Formula & Theory & Remark & n-type barrier height [eV] \\
\hline
Nb2AlC(0001) (P6_3/mmc)/BaTe(100) (Fm-3m) contact & ML-r²SCAN+rVV10 with HSE06 band edges & this method failed a lab check & 0.01 \\
TiAl(110) (P4/mmm)/GeTe(111) (Fm-3m) contact & ML-r²SCAN+rVV10 with HSE06 band edges & this method failed a lab check & 0.20 \\
Fe(110) (Im-3m)/MgO(100) (Fm-3m) contact & ML-r²SCAN+rVV10 with HSE06 band edges & this method failed a lab check & 3.20 \\
Tl(0001) (P6_3/mmc)/HfZrO4(001) (P2_1) [ferroelectric hafnia (100)] contact & ML-r²SCAN+rVV10 with HSE06 band edges & this method failed a lab check & 1.10 \\
Co2Si(101) (Pnma)/Sr3SiO(100) (Pnma) contact & ML-r²SCAN+rVV10 with HSE06 band edges & this method failed a lab check & 0.77 \\
Nb5Si3(101) (I4/mcm)/GeO2(101) (I-42d) contact & ML-r²SCAN+rVV10 with HSE06 band edges & this method failed a lab check & 0.76 \\
Fd-3m Ti2C(100) on P31c Si3N4(10-10) & ML-r²SCAN+rVV10 with HSE06 band edges & this method failed a lab check & 3.62 \\
Pnma TiSi(001) on Cmc21 Si2N2O(110) & ML-r²SCAN+rVV10 with HSE06 band edges & this method failed a lab check & 3.67 \\
PtSn(10-10) (P6_3/mmc)/HgF2(111) (Fm-3m) contact & ML-r²SCAN+rVV10 with HSE06 band edges & this method failed a lab check & -0.17 \\
TiW(110) (Fd-3m) [bcc (110)]/MgGeP2(001) (I-42d) contact & ML-r²SCAN+rVV10 with HSE06 band edges & this method failed a lab check & 1.06 \\
ZrTe3(001) (P2_1/m)/InSe(0001) (P-6m2) contact & ML-r²SCAN+rVV10 with HSE06 band edges & this method failed a lab check & 0.45 \\
Fm-3m YSe(100) on Pnma Bi2S3(100) & ML-r²SCAN+rVV10 with HSE06 band edges & this method failed a lab check & -0.37 \\